Estimates for ideal, clean interfaces

Fm-3m Ir(110) on P63/m Nb3S4(10-10)
functional: ML-predicted r2SCAN+rVV10
work of separation: 2.94 J/m²

Pmmn Ag3Sn(001) on R-3m Bi(01-12)
functional: ML-predicted r2SCAN+rVV10
work of separation: 0.94 J/m²

Pm-3m ZrIr3(110) on F-43m SiGe(110)
functional: ML-predicted r2SCAN+rVV10
remark: this method failed a lab check: work of separation
work of separation: 4.91 J/m²

InP(111)A on a CaMg2Sb2(0001) substrate
functional: ML-predicted r2SCAN+rVV10
work of separation: 0.94 J/m²